Ge1 In2 S8 Zn3 (P1) / ML-DFT-r2SCAN / average electron effective mass 0.269 m₀
In$_{0.0625}$Al$_{0.9375}$As–Hg$_{0.125}$Zn$_{0.3125}$Mg$_{0.5625}$S$_{0.125}$Se$_{0.875}$ heterointerface, strained to InP (001) / ML-HSE06 + spin-orbit coupling (remark: this method failed a lab check) / band offset VBM(In$_{0.0625}$Al$_{0.9375}$As) − VBM(Hg$_{0.125}$Zn$_{0.3125}$Mg$_{0.5625}$S$_{0.125}$Se$_{0.875}$) 0.94 eV
F8 Pb2 W1 (P-1), temperature: 300 K / ML-r2SCAN+U / isotopically pure κ$_{ph}$ 0.87 W/(m K)
PbTiO$_{3}$(210) (P4mm) on Bi$_{2}$O$_{2}$Te(101) (I4/mmm) / ML-r2SCAN+rVV10 (remark: this method failed a lab check) / work of separation per unit area 1.06 J m⁻²
Ba1 Mg1 Nb4 Pt1 Ta5 (P3m1) / ML-DFT-r2SCAN / estimated VBM–CBM gap 0.00 eV
amorphous SiO$_{2}$/HfO$_{2}$ gate stack with 75% Ga–25% B oxide dipole layer / ML-DFT-r2SCAN (remark: a learned potential made the glass; this method failed a lab check; the HfO2 is largely crystalline) / threshold-voltage change (ΔV$_{TH}$) 0.097 V
F8 I1 K3(001) slab (I4/mmm) / ML-DFT-r2SCAN / valence band maximum below the vacuum level 6.57 eV
Zr/InGaP$_{2}$(110) stack / ML-DFT-r2SCAN / energy per unit interface area -2.35 J m⁻²
Fe (Fm-3m), dilute Sc solute / ML-DFT-r2SCAN / dissolution energy from the elemental solute 0.65 eV
Fe13 O35 Ra3 Re3 Si3 (P1) / ML-r2SCAN+U / ΔH$_{f}$ -2.08 eV per atom
Sc$_{0.8}$La$_{0.2}$O$_{1.5}$/ML MoS$_{2}$ interface / ML-r2SCAN with hybrid band edges (remark: a learned potential made the glass; this method failed a lab check) / band offset CBM(Sc$_{0.8}$La$_{0.2}$O$_{1.5}$) − CBM(MoS$_{2}$) 3.24 eV
Sr2Mg5Ge8O22F2 (C2/m) / ML-DFT-r2SCAN / static k value 10.3
CaAg5Al7 (Imm2), (011) surface / ML-DFT-r2SCAN / surface energy σ 1.00 J m⁻²
Ba2 O6 U1 V1 (R-3m) / ML-DFT-HSE06 / high-frequency dielectric constant 4.75
amorphous Ti64Nb16Ga10Zr10 oxide / ML-r2SCAN+rVV10 (remark: a learned potential made the glass) / volumetric mass density 4.35 g/cm³
Bi1 Rh1 Sr3 (C2/m) / ML-r2SCAN+rVV10 / estimated VBM–CBM gap 0.00 eV